Values estimated by a neural network for materials that may not exist.

ZnSO4 in I41/a, zinc self-interstitial; ML-r²SCAN with HSE06 band edges (remark: further charges may be stable); trap level E_t − E_v (0/+) 4.13 eV
junction between indium phosphide and In0.5Al0.5As, (001) orientation, at the in-plane lattice constant of In0.875Al0.125P; ML-HSE06 + SOC (remark: this method failed a lab check); valence band offset E_v(InP) − E_v(In0.5Al0.5As) -0.18 eV